Surrogate-model predictions

formula & theory & remark & work of separation W_sep [J/m^2] \\
\hline
Heusler Co₂MnSn(111)/orthorhombic Pt₃Ge₂(001) interface & ML-r2SCAN+rVV10 & - & 3.33 \\
cubic LaMg₂(111)/orthorhombic W₂C(010) interface & ML-r2SCAN+rVV10 & - & 3.65 \\
bcc K(100)/cubic PbS(100) interface & ML-r2SCAN+rVV10 & this method failed a lab check: work of separation & 0.39 \\
P4/mmm MnIr(112) on C2/m SrBi2O4(100) & ML-r2SCAN+rVV10 & this method failed a lab check: work of separation & 1.24 \\